Task: estimate the ML model of the study of a defect (r2SCAN, against HSE06's band edges) result for a vacancy on the C sublattice in CSn (space group P6₃mc, No. 186) (remark: further charges may be stable).
Answer: ΔH_f of the defect at E_F = E_VBM + E_g/2 in its most favorable growth limit 1.8 eV

Task: estimate the ML-r2SCAN with HSE06 band edges result for interstitial S in AlCuS₂ (space group Pna2₁, No. 33) (optimal growth conditions for forming the defect) (remark: further charges may be stable).
Answer: formation energy for E_F in the middle of the band gap 2.4 eV

Task: estimate the ML-r2SCAN with HSE06 band edges result for a Co-for-Mg substitution in rocksaline MgMoN₂ (optimal growth conditions for forming the defect) (remark: further charges may be stable).
Answer: formation energy for E_F in the middle of the band gap 1.0 eV

Q: What does ML-r2SCAN with HSE06 band edges give for an Al-for-Sc substitution in BaO₁₆Sc₆Sm₂Sr₃ (space group C2/m, No. 12) (optimal growth conditions for forming the defect) (remark: further charges may be stable)?
A: The formation energy for E_F in the middle of the band gap is 0.5 eV.